Values estimated by a neural network for possibly hypothetical materials (not calculations):

Formula & Space group & Case & Theory & Remark & Result \\
\hline
Si15.7Y13.5Ta7.3O50.8N12.7 glass & - & - & an ML model of a learned potential & - & specific mass 4.87 g cm⁻³ \\
P42/mbc PdSe(001) on I4/mmm Ba2HfS4(001) & - & - & ML-r²SCAN+rVV10 with HSE06 band edges & - & valence-band edge of PdSe above that of Ba2HfS4 0.68 eV \\
Sn16Zn11.5Ge9.7O62.8 glass & - & - & ML-r²SCAN+rVV10 & a learned potential made the glass & Young's modulus 103 GPa \\
Sn2GeAs4 & I-4 & Ni substitutional on Ge (Ni_Ge) & ML-HSE06 & further charges may be stable & ε(0/-) − E_v 0.12 eV \\
K3SeBr & Pnma & (2 0 1) surface plane & ML-r²SCAN+rVV10 & - & surface energy 0.27 J/m2 \\
C30H20Co2N6O8 & P-1 & - & ML-r²SCAN+rVV10 & - & predicted bandgap energy 1.69 eV \\
Tl4GeIrO6 & C2 & - & ML-r2SCAN & - & effective mass of electrons 3.6 m_e \\
BaSrCu & Cmcm & - & ML-r2SCAN & - & bulk modulus B 13.7 GPa \\
Fe2MnNiAg2Al2 & P-4m2 & - & ML-r2SCAN & - & plasma frequency ω_p 4.96 eV \\
NiNb3O6 & Cmmm & - & ML-r²SCAN+U & - & enthalpy of formation -2.39 eV/atom \\
TiSe2/ML phosphorene junction & - & - & ML-r²SCAN+rVV10 & - & energy per unit area to separate the interface into unrelaxed slabs 0.29 J/m2 \\
Fe2CoIr3 & Cmmm & (3 1 1) surface plane & ML-r2SCAN & - & surface energy 2.51 J/m2 \\
Si(110)–Co2Si interface, with Be segregated at the interface & - & - & ML-r²SCAN with HSE06 band edges & this method failed a lab check & E_c − E_F at the interface 0.54 eV \\
Ti2CBi2 & R-3m & - & ML-r2SCAN & - & predicted bandgap energy 0.00 eV \\
LiSbF6 (lithium hexafluoroantimonate) & R-3 & (11-20) surface plane, from the bulk band edges & ML-HSE06 & - & E_vac − E_VBM 12.06 eV \\
GeAsSeS glass (atomic ratio Ge:As:Se:S = 15:13:19:53) & - & - & an ML model of a learned potential & - & specific mass 2.92 g cm⁻³ \\
Ti6Cu3Sn3Bi2P6 & Pmmm & - & ML-r2SCAN & - & shear modulus G 44.1 GPa \\
a-Al0.6Y0.4O0.91N0.39/Si gate stack & - & - & ML-r²SCAN with hybrid band edges & a learned potential made the glass; this method failed a lab check & conduction-band edge of Al0.6Y0.4O0.91N0.39 above that of Si 1.36 eV \\
CaCN2 (calcium cyanamide) & R-3m & Y substitutional on Ca (Y_Ca), in the growth that favours it most & ML-r²SCAN with HSE06 band edges & further charges may be stable & formation energy for E_F in the middle of the band gap 0.19 eV \\
SmAg2Mn3 & C2/m & (10-1) surface & ML-r2SCAN & - & work function φ 3.61 eV \\
TiNi12Cu3 & P4/mmm & - & ML-r2SCAN & - & enthalpy of formation -0.07 eV/atom \\
ScTa in contact with a-HfO2, with 7 O/nm² at the interface & - & - & ML-r2SCAN & a learned potential made the glass & work per unit area to separate the interface without relaxation 3.42 J/m2 \\
Na5Tc2O12 & C2/m & single Tc ↔ Na site swap, charge: 0 & ML-r2SCAN & - & site-exchange energy for two neighboring atoms 3.61 eV \\
Sr4Au3Cu & Pmmn & - & ML-r2SCAN & - & plasma frequency ω_p 3.62 eV \\
Sb(0001)/AgGaS2(101) stack & - & - & ML-r²SCAN+rVV10 with HSE06 band edges & this method failed a lab check & E_c − E_F at the interface 0.99 eV \\
LaYNiFe & Amm2 & - & ML-r2SCAN & - & shear modulus G 20.6 GPa \\
Sr2AuP & P21/m & - & ML-r²SCAN+rVV10 & - & enthalpy of formation -1.05 eV/atom \\
CdAs2(100)/KNdTe2(0001) & - & - & ML-r²SCAN+rVV10 with HSE06 band edges & 4f levels left out & valence-band edge of CdAs2 above that of KNdTe2 0.15 eV \\
Ni3Ga on 6H-SiC(0001) & - & - & ML-r²SCAN with HSE06 band edges & this method failed a lab check & E_c − E_F at the interface 1.19 eV \\
MgAs2S4 & Pnma & (1 0 1) surface plane & ML-r2SCAN & - & surface energy 0.23 J/m2 \\
Mn15WSi16O48 & Cm & - & ML-r2SCAN & - & shear modulus G 70 GPa \\
Na3U2TaN6 & P4 & - & ML-r2SCAN & - & predicted bandgap energy 0.83 eV \\